Crystal, Space group, Theory, Largest principal plasma frequency [eV]
NiPt6Al2, C2/m, ML-DFT (r2SCAN), 4.4